Machine-learning estimates, not calculations

compound	functional	remark	W_sep [J m⁻²]
Ta2GaC(0001) (P63/mmc)/GaP(110) (F-43m)	ML-predicted r2SCAN+rVV10	this method failed a lab check: work of separation	3.3